# Neural-network predictions for real and hypothetical materials

ML-HSE06 + SOC run on interface of In0.6875Ga0.3125As with In0.5625Al0.4375As, pseudomorphic on GaAs0.625P0.375(001) (remark: this method failed a lab check) finished: Ev(In0.6875Ga0.3125As) - Ev(In0.5625Al0.4375As) = 0.3 eV
ML-HSE06 + SOC run on interface of MgS0.5625Te0.4375 with In0.6875Al0.3125As0.75Sb0.25, pseudomorphic on GaSb(001) (remark: this method failed a lab check) finished: Ev(MgS0.5625Te0.4375) - Ev(In0.6875Al0.3125As0.75Sb0.25) = -1.1 eV
ML-HSE06 + SOC run on interface of Mg0.3125Zn0.6875O with Al0.1875Ga0.8125N, pseudomorphic on ZnO(10−10) (remark: this method failed a lab check) finished: Ev(Mg0.3125Zn0.6875O) - Ev(Al0.1875Ga0.8125N) = -0.2 eV
ML-HSE06 + SOC run on interface of GaN with In0.125Al0.125Ga0.75Sb, pseudomorphic on GaN(0001) (remark: this method failed a lab check) finished: Ev(GaN) - Ev(In0.125Al0.125Ga0.75Sb) = -1.9 eV
ML-HSE06 + SOC run on interface of Si0.78125Ge0.21875 with Si0.28125Ge0.71875, pseudomorphic on Si0.25Ge0.75(110) (remark: this method failed a lab check) finished: Ev(Si0.78125Ge0.21875) - Ev(Si0.28125Ge0.71875) = -0.3 eV
ML-HSE06 + SOC run on interface of In0.1875Al0.8125As0.5P0.5 with In0.25Al0.75As0.3125P0.6875, pseudomorphic on GaAs(001) (remark: this method failed a lab check) finished: Ev(In0.1875Al0.8125As0.5P0.5) - Ev(In0.25Al0.75As0.3125P0.6875) = 0.0 eV
ML-HSE06 + SOC run on interface of AlAs with GaP, pseudomorphic on In0.25Ga0.75As(001) (remark: this method failed a lab check) finished: Ev(AlAs) - Ev(GaP) = -0.4 eV
ML-HSE06 + SOC run on interface of Al0.5Ga0.5As0.8125Sb0.1875 with Al0.3125Ga0.6875As0.6875Sb0.3125, pseudomorphic on GaSb(001) (remark: this method failed a lab check) finished: Ev(Al0.5Ga0.5As0.8125Sb0.1875) - Ev(Al0.3125Ga0.6875As0.6875Sb0.3125) = -0.1 eV
ML-HSE06 + SOC run on In0.5Ga0.5As/Si0.59375Ge0.40625 on Si(001) (remark: this method failed a lab check) finished: Ev(In0.5Ga0.5As) - Ev(Si0.59375Ge0.40625) = 0.3 eV
ML-HSE06 + SOC run on In0.375Al0.625P0.9375Sb0.0625/Ge on Si(110) (remark: this method failed a lab check) finished: Ev(In0.375Al0.625P0.9375Sb0.0625) - Ev(Ge) = -1.1 eV
ML-HSE06 + SOC run on interface of In0.5625Ga0.4375P with Cd0.5Mg0.5S0.9375Te0.0625, pseudomorphic on In0.5Ga0.5P(001) (remark: this method failed a lab check) finished: Ev(In0.5625Ga0.4375P) - Ev(Cd0.5Mg0.5S0.9375Te0.0625) = 0.9 eV
ML-HSE06 + SOC run on interface of Zn0.375Mg0.625S0.5625Te0.4375 with Hg0.5Zn0.5Se0.6875Te0.3125, pseudomorphic on InP(001) (remark: this method failed a lab check) finished: Ev(Zn0.375Mg0.625S0.5625Te0.4375) - Ev(Hg0.5Zn0.5Se0.6875Te0.3125) = -0.5 eV
ML-HSE06 + SOC run on MgS0.875Te0.125/Hg0.125Zn0.625Mg0.25Se on InP(110) (remark: this method failed a lab check) finished: Ev(MgS0.875Te0.125) - Ev(Hg0.125Zn0.625Mg0.25Se) = -0.5 eV
ML-HSE06 + SOC run on interface of Al0.8125Ga0.1875Sb with In0.1875Al0.625Ga0.1875As0.1875Sb0.8125, pseudomorphic on GaAs(001) (remark: this method failed a lab check) finished: Ev(Al0.8125Ga0.1875Sb) - Ev(In0.1875Al0.625Ga0.1875As0.1875Sb0.8125) = 0.0 eV
ML-HSE06 + SOC run on interface of Si0.8125Ge0.1875 with Si0.875Ge0.125, pseudomorphic on GaAs(110) (remark: this method failed a lab check) finished: Ev(Si0.8125Ge0.1875) - Ev(Si0.875Ge0.125) = 0.0 eV
ML-HSE06 + SOC run on interface of In0.375Ga0.625As0.8125Sb0.1875 with In0.8125Al0.1875As, pseudomorphic on GaAs0.5625Sb0.4375(001) (remark: this method failed a lab check) finished: Ev(In0.375Ga0.625As0.8125Sb0.1875) - Ev(In0.8125Al0.1875As) = 0.2 eV
ML-HSE06 + SOC run on In0.375Al0.625As/In0.0625Ga0.9375As on ZnSe0.5625Te0.4375(110) (remark: this method failed a lab check) finished: Ev(In0.375Al0.625As) - Ev(In0.0625Ga0.9375As) = -0.4 eV
ML-HSE06 + SOC run on interface of AlAs with Al0.875Ga0.125As0.6875Sb0.3125, pseudomorphic on AlAs0.5625P0.4375(001) (remark: this method failed a lab check) finished: Ev(AlAs) - Ev(Al0.875Ga0.125As0.6875Sb0.3125) = -0.7 eV
ML-HSE06 + SOC run on interface of In0.625Ga0.375As with In0.8125Ga0.1875As0.3125P0.6875, pseudomorphic on Hg0.125Mg0.875Se(001) (remark: this method failed a lab check) finished: Ev(In0.625Ga0.375As) - Ev(In0.8125Ga0.1875As0.3125P0.6875) = 0.3 eV
ML-HSE06 + SOC run on interface of Si0.875Sn0.125 with Si0.6875Ge0.3125, pseudomorphic on Si0.75Ge0.25(001) (remark: this method failed a lab check) finished: Ev(Si0.875Sn0.125) - Ev(Si0.6875Ge0.3125) = 0.2 eV
ML-HSE06 + SOC run on interface of Al0.0625Ga0.9375As0.375P0.625 with In0.25Al0.75As0.75P0.25, pseudomorphic on GaP(001) (remark: this method failed a lab check) finished: Ev(Al0.0625Ga0.9375As0.375P0.625) - Ev(In0.25Al0.75As0.75P0.25) = 0.0 eV
ML-HSE06 + SOC run on interface of CdS0.5625Se0.4375 with In0.25Ga0.75As0.3125Sb0.6875, pseudomorphic on InP(001) (remark: this method failed a lab check) finished: Ev(CdS0.5625Se0.4375) - Ev(In0.25Ga0.75As0.3125Sb0.6875) = -1.7 eV
ML-HSE06 + SOC run on interface of Ge0.90625Sn0.09375 with Si0.5Ge0.5, pseudomorphic on Si(001) (remark: this method failed a lab check) finished: Ev(Ge0.90625Sn0.09375) - Ev(Si0.5Ge0.5) = 0.8 eV
ML-HSE06 + SOC run on interface of Zn0.4375Mg0.5625Se with Zn0.75Mg0.25Se, pseudomorphic on InP(110) (remark: this method failed a lab check) finished: Ev(Zn0.4375Mg0.5625Se) - Ev(Zn0.75Mg0.25Se) = -0.3 eV